Estimates, from a fitted model

# ML-estimated band gap [eV]; ML-estimated formation enthalpy [eV/atom]; ML-estimated atomic volume [Å³]
O9Ru2Sr3Zr (P63/mmc) is 0.75, -2.60, 12.8
Pr0.12La3.88Ge3S6O6 is 3.59, -2.37, 19.0
Mn0.63Co0.37Sb2O4 is 2.37, -1.56, 15.7
Ca3Cu5Si7.65Ir1.35O26 is 2.51, -2.45, 11.7
BiCuIO2 (I4/mmm) is 1.37, -0.92, 19.0
CaPdSe3 is 0.92, -0.93, 23
CsFeSe2 is 0.99, -0.89, 32
Cd0.3Mg0.7Se (P63mc) is 3.22, -1.24, 27